Machine-learning estimates for possibly hypothetical materials:

amorphous Te0.69Sb0.21S0.1 | ML-r²SCAN with HSE06's shift (remark: a learned potential made the glass; this method failed a lab check) | predicted Tauc-plot optical bandgap 0.6 eV
amorphous silicon magnesium oxynitride (Si0.56Mg0.44O0.813N0.498) | ML-r²SCAN with HSE06's shift (remark: a learned potential made the glass; this method failed a lab check) | predicted Tauc-plot optical bandgap 5.0 eV
amorphous Hf0.35Zr0.33Si0.32Ox | ML-r²SCAN with HSE06's shift (remark: a learned potential made the glass; this method failed a lab check) | predicted Tauc-plot optical bandgap 5.5 eV
amorphous SiZrOx (Si:Zr = 85:15) | ML-r²SCAN with HSE06's shift (remark: a learned potential made the glass; this method failed a lab check) | predicted Tauc-plot optical bandgap 6.1 eV
amorphous Ga44Te29S27 | ML-r²SCAN with HSE06's shift (remark: a learned potential made the glass; this method failed a lab check) | predicted Tauc-plot optical bandgap 1.3 eV
amorphous lanthanum titanium oxynitride (La0.83Ti0.17O0.634N0.634) | ML-r²SCAN with HSE06's shift (remark: a learned potential made the glass; this method failed a lab check) | predicted Tauc-plot optical bandgap 2.8 eV
amorphous Si0.65Mg0.35O1.65 | ML-r²SCAN with HSE06's shift (remark: a learned potential made the glass; this method failed a lab check) | predicted Tauc-plot optical bandgap 6.2 eV
amorphous Ta55Te35Si10 oxide | ML-r²SCAN with HSE06's shift (remark: a learned potential made the glass; this method failed a lab check) | predicted Tauc-plot optical bandgap 4.2 eV
amorphous silicon strontium oxynitride (Si0.73Sr0.27O0.627N0.736) | ML-r²SCAN with HSE06's shift (remark: a learned potential made the glass; this method failed a lab check) | predicted Tauc-plot optical bandgap 4.8 eV
amorphous Bi0.59La0.25Hf0.16O1.58 | ML-r²SCAN with HSE06's shift (remark: a learned potential made the glass; this method failed a lab check) | predicted Tauc-plot optical bandgap 3.3 eV
amorphous Sc80Ge20 oxide | ML-r²SCAN with HSE06's shift (remark: a learned potential made the glass; this method failed a lab check) | predicted Tauc-plot optical bandgap 5.3 eV
amorphous hafnium silicon yttrium oxynitride (Hf0.54Si0.37Y0.09O1.303N0.434) | ML-r²SCAN with HSE06's shift (remark: a learned potential made the glass; this method failed a lab check) | predicted Tauc-plot optical bandgap 4.2 eV
amorphous Hf52Co28Al20 oxide | ML-r²SCAN with HSE06's shift (remark: a learned potential made the glass; this method failed a lab check) | predicted Tauc-plot optical bandgap 4.4 eV
amorphous lanthanum yttrium oxynitride (La0.86Y0.14O0.734N0.51) | ML-r²SCAN with HSE06's shift (remark: a learned potential made the glass; this method failed a lab check) | predicted Tauc-plot optical bandgap 2.7 eV
amorphous Na0.48Nb0.34Zr0.18O1.45 | ML-r²SCAN with HSE06's shift (remark: a learned potential made the glass; this method failed a lab check) | predicted Tauc-plot optical bandgap 4.6 eV
amorphous Se0.5As0.31Sb0.19 | ML-r²SCAN with HSE06's shift (remark: a learned potential made the glass; this method failed a lab check) | predicted Tauc-plot optical bandgap 1.3 eV
amorphous Ti0.75Ta0.18Al0.07O2.06 | ML-r²SCAN with HSE06's shift (remark: a learned potential made the glass; this method failed a lab check) | predicted Tauc-plot optical bandgap 4.1 eV
amorphous Zr0.42Al0.41Si0.17O1.8 | ML-r²SCAN with HSE06's shift (remark: a learned potential made the glass; this method failed a lab check) | predicted Tauc-plot optical bandgap 5.5 eV
amorphous Nb73Cr17Te10 oxide | ML-r²SCAN with HSE06's shift (remark: a learned potential made the glass; this method failed a lab check) | predicted Tauc-plot optical bandgap 3.9 eV
amorphous silicon magnesium oxynitride (Si0.81Mg0.19O1.001N0.539) | ML-r²SCAN with HSE06's shift (remark: a learned potential made the glass; this method failed a lab check) | predicted Tauc-plot optical bandgap 5.4 eV
amorphous Ga33Mn29Al25Si13 oxide | ML-r²SCAN with HSE06's shift (remark: a learned potential made the glass; this method failed a lab check) | predicted Tauc-plot optical bandgap 3.9 eV
amorphous Zn0.5Nb0.39Se0.11 | ML-r²SCAN with HSE06's shift (remark: a learned potential made the glass; this method failed a lab check) | predicted Tauc-plot optical bandgap 2.5 eV
amorphous Hf0.67Si0.2La0.13O1.94 | ML-r²SCAN with HSE06's shift (remark: a learned potential made the glass; this method failed a lab check) | predicted Tauc-plot optical bandgap 5.7 eV
amorphous Se0.65Sb0.25Sn0.1 | ML-r²SCAN with HSE06's shift (remark: a learned potential made the glass; this method failed a lab check) | predicted Tauc-plot optical bandgap 1.2 eV